Correction: the ML-estimated elastic constant C11 of Pt0.68Rh0.32 is 370 GPa.